Rough figures, taken from calculations and perturbed at random

m-HfO2, Mg occupying one Hf site as a nearest neighbour of a single Nb atom replacing Hf; approximate HSE06 (remark: the host may rearrange around Mg_Hf–Nb_Hf(+1)); transition level above valence band (+1/-1) 1.23 eV